Compound, Space group, Method, Remark, ω_max(Γ) [cm⁻¹]
SrCdO4, "Cmcm, no. 63", ML-r²SCAN, without LO-TO splitting, 963
LaTc2O4, "P-1, no. 2", ML-r²SCAN, without LO-TO splitting, 674
Ca2H3Cl, "P-3m1, no. 164", ML-r²SCAN, without LO-TO splitting, 1057
KZnGa2P3, "Ama2, no. 40", ML-r²SCAN+rVV10, without LO-TO splitting, 387